These calculated values have been blurred a little, so none is exact

1. monoclinic HfO2, substitutional C on the O site in the first coordination shell of a single S atom replacing O: approximate HSE06 (remark: a level of C_O–S_O may be missing) transition level above valence band (+1/0) 2.46 eV
2. diamond cubic Si (Fd-3m), Al substituting for Si adjacent to a single Ga atom replacing Si: approximate HSE06 transition level above valence band (-1/-2) 0.51 eV
3. bulk hexagonal BN, one H atom in an interstitial position next to substitutional N on the B site: approximate HSE06 (remark: the host may rearrange around N_B–H_i(-1)) 0/-1 ionization level above the VBM 3.67 eV
4. 4H-SiC, interstitial H atom and P substituting for Si side by side: approximate HSE06 transition level above valence band (+2/0) 0.94 eV
5. monoclinic ZrO2, nearest-neighbor pair of substitutional Cl on the O sublattice and an Al_Zr substitution: approximate HSE06 ε(0/-1) referenced to the valence band edge 5.96 eV